ML estimates for materials that may not exist.

When the (012) surface of BaAu3Bi3 (Pmmn) is calculated with ML-r²SCAN, the work function is 3.85 eV.
We ran ML-r²SCAN on Zr2MnC (Cmcm) and found that its estimated band gap is 0.00 eV.
When the Sc(0001)/γ-LiAlO2-structured LiAlO2(100) interface is calculated with ML-r²SCAN+rVV10 with HSE06 band edges, the electron barrier is 1.43 eV.
We ran ML-r²SCAN+rVV10 on the (33-1) surface plane of Li4ZnGe2TeSe6 (Cc, No. 9) and found that its surface energy is 0.49 J/m².
We ran ML-r²SCAN on amorphous Al65Ge35 oxynitride with 22% N (remark: a learned potential made the glass) and found that its estimated gap with tail states is 3.02 eV.
We ran an ML model of a dielectric-dependent hybrid with spin–orbit coupling on AgSbO3/LaAl0.5Lu0.5O3 on SrTiO3(001) (remark: this method failed a lab check) and found that its hole barrier from the first layer into the second is 0.38 eV.
We ran ML-r²SCAN on a dilute P solute in Cu (Im-3m) and found that its heat of solution from its element is 0.20 eV.
When the (11-22) surface plane of SrTiTeO6 (P312, No. 149) (from the bulk band edges) is calculated with ML-HSE, the ionization potential is 8.38 eV.
When amorphous Si88Y12 oxynitride with 19% N is calculated with an ML model of a learned potential, the density is 2.76 g/cm³.
When the barium iridium aluminum oxide Ba3IrAl10O20 (C2/m, No. 12) is calculated with ML-r²SCAN (remark: without LO-TO splitting), the highest zone-center phonon frequency is 937 cm⁻¹.
We ran ML-r²SCAN+U on the (010) surface plane of chromic arsenate (Imma, No. 74) (from the bulk band edges) and found that its ionization potential is 7.58 eV.
We ran ML-HSE on the (010) surface plane of Rb2Al2P2O7 (Imm2, No. 44) (from the bulk band edges) and found that its ionization potential is 5.66 eV.
We ran ML-r²SCAN+rVV10 on the tetragonal Mo5Si3(110)/hexagonal Nb3Se4(10-10) interface (remark: this method failed a lab check) and found that its work of separation is 2.10 J/m².
When a Ga0.5Al0.5Sb/In0.5625Al0.1875Ga0.25As heterostructure on a (001) GaAs substrate is calculated with ML-HSE06 with spin–orbit coupling (remark: this method failed a lab check), the electron barrier from the first layer into the second is -0.28 eV.
When the calcium gallium indium selenide CaGaInSe4 (P1, No. 1) is calculated with ML-r²SCAN, the electronic permittivity by r2SCAN is 6.04.
When an YSn3 contact on diamond(001) is calculated with ML-r²SCAN, the interface energy is 3.84 J/m².